Estimates, from a fitted model

compound | ML-estimated compression modulus [GPa]
KBaF3: 40.1
Ta2SnC: 205
GaScTe2: 38.8
Mg2Zr4TiO12: 164
Ca2MgO2Cu2Se2: 75
MnZnSi2N4: 196
Ca0.6Pb0.4Al2Si2O8: 96
LaFe5O9: 182
ZnFePF: 99
CaSnF6: 11.2
Y2RuO6: 112
Ba0.7Sr0.3SO4: 57
BaMg(SiO3)2: 80
Cr7B3: 271
AlSbF8: 25.7
ZrSi0.75SAs0.25: 128